Formula & Symmetry & System & Functional & Surface energy per unit area [J/m^2] \\
\hline
CdPb3Se4 & P-62c & (21-30) surface & ML-r²SCAN & 0.30 \\
Ca16Ti7SnO32 & C2/m & (001) surface & ML-r²SCAN & 1.04 \\